Estimates for ideal, clean interfaces

With estimated r2SCAN+rVV10, we obtain for I41/amd CaCrO4(100) on P-3m1 ThCu2P2(10-11) a work per unit area to separate the interface into two free surfaces of 0.84 J/m².
Calculations on P63/mmc Co(10-10) on Pm-3m UO3(110) with estimated r2SCAN+rVV10 (remark: this method failed a lab check: work of separation) yield a work per unit area to separate the interface into two free surfaces of 1.88 J/m².
Calculations on Fm$\bar{3}$m Pt(100) grown on Pnma Ni$_2$Si(001) with estimated r2SCAN+rVV10 yield a work per unit area to separate the interface into two free surfaces of 4.63 J/m².
With estimated r2SCAN+rVV10, we obtain for Im$\bar{3}$m Ta(111) grown on P2$_1$/m Zn$_3$Mo$_2$O$_9$(001) (remark: this method failed a lab check: work of separation) a work per unit area to separate the interface into two free surfaces of 3.05 J/m².
Calculations on P6$_3$/mmc BN(0001) grown on P4/nmm ThOTe(001) with estimated r2SCAN+rVV10 yield a work per unit area to separate the interface into two free surfaces of 0.34 J/m².
With estimated r2SCAN+rVV10, we obtain for P63/mmc Tm(0001) on P-3m1 La2O3(0001) (remark: this method failed a lab check: work of separation) a work per unit area to separate the interface into two free surfaces of 1.77 J/m².
Calculations on P6$_3$/mmc Mo$_2$GaC(0001) grown on Fm$\bar{3}$m MnSe(100) with estimated r2SCAN+rVV10 (remark: this method failed a lab check: work of separation) yield a work per unit area to separate the interface into two free surfaces of 2.32 J/m².
Calculations on P6/mmm HfB$_2$(0001) grown on Cmcm CaTi$_2$O$_4$(001) with estimated r2SCAN+rVV10 yield a work per unit area to separate the interface into two free surfaces of 2.66 J/m².
With estimated r2SCAN+rVV10, we obtain for Pm-3m MgPd(100) on Pm-3m Ti3InN(100) a work per unit area to separate the interface into two free surfaces of 3.14 J/m².
With estimated r2SCAN+rVV10, we obtain for P6$_3$/mmc TlInS$_2$(0001) grown on P$\bar{3}$m1 Pr$_2$O$_2$S(0001) a work per unit area to separate the interface into two free surfaces of 0.32 J/m².
With estimated r2SCAN+rVV10, we obtain for P63/mmc Tm(0001) on R-3m RbNdSe2(10-14) (remark: this method failed a lab check: work of separation) a work per unit area to separate the interface into two free surfaces of 1.29 J/m².
Calculations on P63/mmc Nb2GaC(0001) on P-3m1 Ge2Sb2Te5(0001) with estimated r2SCAN+rVV10 (remark: this method failed a lab check: work of separation) yield a work per unit area to separate the interface into two free surfaces of 2.5 J/m².
Calculations on Fm$\bar{3}$m Pt(100) grown on P6$_3$mc Ru$_7$B$_3$(10$\bar{1}$0) with estimated r2SCAN+rVV10 yield a work per unit area to separate the interface into two free surfaces of 4.42 J/m².
With estimated r2SCAN+rVV10, we obtain for Pm-3m ZrRh3(111) on P42/nmc Nb4O5(100) a work per unit area to separate the interface into two free surfaces of 4.05 J/m².
With estimated r2SCAN+rVV10, we obtain for I4$_1$md NbP(101) grown on Pnma ZrPtGe(101) a work per unit area to separate the interface into two free surfaces of 3.23 J/m².
Calculations on Ccce AuSn$_4$(010) grown on F$\bar{4}$3m TmNiSb(100) with estimated r2SCAN+rVV10 (remark: this method failed a lab check: work of separation) yield a work per unit area to separate the interface into two free surfaces of 1.94 J/m².
With estimated r2SCAN+rVV10, we obtain for Pm$\bar{3}$m LaMg(100) grown on I4$_1$/amd YSi$_2$(001) a work per unit area to separate the interface into two free surfaces of 2.68 J/m².
Calculations on R$\bar{3}$m MgCN$_2$(01$\bar{1}$2) grown on R$\bar{3}$c Ga$_2$O$_3$(10$\bar{1}$1) with estimated r2SCAN+rVV10 yield a work per unit area to separate the interface into two free surfaces of 0.88 J/m².
With estimated r2SCAN+rVV10, we obtain for Im$\bar{3}$m Mo(100) grown on R$\bar{3}$c Ni$_3$C(10$\bar{1}$4) a work per unit area to separate the interface into two free surfaces of 4.99 J/m².
Calculations on P4/mmm CoPt(001) grown on P4/nmm CaHCl(001) with estimated r2SCAN+rVV10 (remark: this method failed a lab check: work of separation) yield a work per unit area to separate the interface into two free surfaces of 0.66 J/m².
With estimated r2SCAN+rVV10, we obtain for R$\bar{3}$m CuRhO$_2$(01$\bar{1}$2) grown on I4mm Pb$_2$ZrTiO$_6$(100) [perovskite (110)] a work per unit area to separate the interface into two free surfaces of 1.36 J/m².
With estimated r2SCAN+rVV10, we obtain for P2$_1$3 CoSi(100) grown on P6/mmm YB$_2$(10$\bar{1}$1) a work per unit area to separate the interface into two free surfaces of 2.86 J/m².
Calculations on Pbam Ru$_5$Si$_3$(010) grown on C2/m As$_2$Te$_3$(100) with estimated r2SCAN+rVV10 (remark: this method failed a lab check: work of separation) yield a work per unit area to separate the interface into two free surfaces of 1.56 J/m².
Calculations on I$\bar{4}$2d MgGeAs$_2$(001) grown on P$\bar{4}$3m Cu$_3$TaTe$_4$(100) with estimated r2SCAN+rVV10 yield a work per unit area to separate the interface into two free surfaces of 0.68 J/m².
With estimated r2SCAN+rVV10, we obtain for C2/c Pd$_5$B$_2$(100) grown on Pnma ZrGe(010) a work per unit area to separate the interface into two free surfaces of 3.16 J/m².
With estimated r2SCAN+rVV10, we obtain for Pm$\bar{3}$m VIr$_3$(100) grown on Fd$\bar{3}$m NdPt$_2$(110) a work per unit area to separate the interface into two free surfaces of 4.24 J/m².
With estimated r2SCAN+rVV10, we obtain for Pa$\bar{3}$ PdSb$_2$(110) grown on C2/m In$_2$Si$_2$O$_7$(110) (remark: this method failed a lab check: work of separation) a work per unit area to separate the interface into two free surfaces of 0.86 J/m².
With estimated r2SCAN+rVV10, we obtain for Fddd TiGe$_2$(010) grown on Pm$\bar{3}$m ScAl$_3$(111) a work per unit area to separate the interface into two free surfaces of 2.29 J/m².
Calculations on Fd$\bar{3}$m Ti$_2$C(100) grown on Fm$\bar{3}$m Ir(100) with estimated r2SCAN+rVV10 yield a work per unit area to separate the interface into two free surfaces of 5.27 J/m².
Calculations on P4$_2$/mnm TaO$_2$(100) grown on Fm$\bar{3}$m Rb$_2$O(100) with estimated r2SCAN+rVV10 (remark: this method failed a lab check: work of separation) yield a work per unit area to separate the interface into two free surfaces of 0.55 J/m².
Calculations on Pm-3m LaPb3(111) on P6/mmm ThNi2(0001) with estimated r2SCAN+rVV10 yield a work per unit area to separate the interface into two free surfaces of 2.64 J/m².
With estimated r2SCAN+rVV10, we obtain for P$\bar{3}$1m Ta$_2$N(10$\bar{1}$0) grown on P2$_1$/m TiS$_3$(10$\bar{1}$) (remark: this method failed a lab check: work of separation) a work per unit area to separate the interface into two free surfaces of 2.64 J/m².